1. Mn₈N (manganese nitride) (space group P4₂/mnm), (100) face: ML-RPBE hydrogen adsorption energy calculated with the RPBE functional -0.47 eV
2. Ca₂MnSi₂ (calcium manganese silicide) (space group C2/m), (131) face: an ML model of the study of adsorption in HSE06 (starting from r2SCAN's structures) H adsorption energy (HSE06) -0.70 eV
3. ScGa intermetallic (space group Pm3̄m), (100) face: ML-RPBE nitrogen adsorption energy calculated with the RPBE functional -2.11 eV
4. TiPt₆Ga₆ intermetallic (space group Immm), (001) face: ML-r²SCAN Ead of N using r²SCAN 0.33 eV